Surrogate-model predictions

4H-SiC [P63mc], Au on C's site next to Ti on Si's site by ML-estimated HSE06 => fixed-charge binding energy for Au_C(+1) + Ti_Si(0) → Au_C–Ti_Si(+1) 0.96 eV
CuAu-type InGaAs2, Na_i interstitial beside tellurium on the arsenic site, an ordered alloy by ML-estimated HSE06 => charge-neutral pair binding energy -0.34 eV
zinc-blende InP, Al substituting for In paired with one O atom in place of a host P atom at nearest-neighbour distance by estimated HSE06 => binding energy (Fermi level at the conduction band's bottom) 0.25 eV
zinc-blende ZnSe [F-43m], sodium substituting for zinc beside indium substituting for zinc by ML-predicted HSE06 => fixed-charge binding energy (q = 0) 0.39 eV
zinc-blende GaAs [F-43m], substitutional O on the As sublattice next to a N_i interstitial by ML-predicted HSE06 => binding energy evaluated at mid-gap 1.71 eV
alpha-quartz SiO2, one Al atom in place of a host Si atom paired with Ba occupying one Si site at nearest-neighbour distance by surrogate HSE06 => fixed-charge binding energy for Al_Si(-1) + Ba_Si(-1) → Al_Si–Ba_Si(-2) -0.11 eV
zinc-blende SiGe [F-43m], Li on the Ge sublattice with S on the Ge sublattice as its nearest neighbour, an ordered alloy by ML-predicted HSE06 => binding energy (attraction positive) for Li_Ge(-2) + S_Ge(+2) → Li_Ge–S_Ge(0) 1.56 eV
HfO2 [Pca21], In occupying one Hf site in the first coordination shell of a single La atom replacing Hf by ML-estimated HSE06 => binding energy in the neutral charge state 0.91 eV